# A fitted model's guesses (not calculations)

| formula | symmetry | theory | effective mass of the hole polaron [mₑ] |
|---|---|---|---|
| cubic ZnZrLu₂Se₆ | Fd3̄m | ML-r2SCAN+rVV10 and r2SCAN | 0.78 |
| orthorhombic Cr₃MnRbP₁₃ | Pna2₁ | ML-r2SCAN | 2.68 |